Estimates from a network trained on simulations for possibly hypothetical materials

HfSe₂ monolayer/TiN(100) interface; ML-r2SCAN+rVV10 with HSE06 band edges (remark: this method failed a lab check); barrier height ΦBn: 0.14 eV
ZrSe₂ monolayer/Ni(110) interface; ML-r2SCAN+rVV10 with HSE06 band edges (remark: this method failed a lab check); barrier height ΦBn: 0.35 eV
GaSe monolayer/Cd(101̄0) interface; ML-r2SCAN+rVV10 with HSE06 band edges (remark: this method failed a lab check); barrier height ΦBn: 0.73 eV
WSi₂N₄ monolayer/Co(101̄0) interface; ML-r2SCAN+rVV10 with HSE06 band edges (remark: this method failed a lab check); barrier height ΦBn: 0.54 eV
monolayer BiOCl on Ti2CCl2; ML-r2SCAN+rVV10 with HSE06 band edges (remark: this method failed a lab check); barrier height ΦBn: 0.04 eV
BiOI monolayer/MoSi₂(110) interface; ML-r2SCAN+rVV10 with HSE06 band edges (remark: this method failed a lab check); barrier height ΦBn: -0.61 eV
arsenene monolayer/Bi(0001) interface; ML-r2SCAN+rVV10 with HSE06 band edges (remark: this method failed a lab check); barrier height ΦBn: 0.52 eV
α-In₂Se₃ monolayer (octahedral In down)/Rh(100) interface; ML-r2SCAN+rVV10 with HSE06 band edges (remark: this method failed a lab check); barrier height ΦBn: -0.05 eV
Bi₂Se₃ monolayer/Cu(100) interface; ML-r2SCAN+rVV10 with HSE06 band edges (remark: this method failed a lab check); barrier height ΦBn: -0.80 eV
BiOI monolayer/HfN(100) interface; ML-r2SCAN+rVV10 with HSE06 band edges (remark: this method failed a lab check); barrier height ΦBn: -0.86 eV
PtS₂ monolayer/TiC(100) interface; ML-r2SCAN+rVV10 with HSE06 band edges (remark: this method failed a lab check); barrier height ΦBn: 0.72 eV
SnS₂ monolayer/Zn(0001) interface; ML-r2SCAN+rVV10 with HSE06 band edges (remark: this method failed a lab check); barrier height ΦBn: 0.16 eV